A fitted model's guesses for known or invented materials (not simulated directly).

When Pr₂SbN (P4/nmm) is calculated with ML-r2SCAN+rVV10 (remark: 4f levels left out), the predicted band-gap energy is 0.00 eV.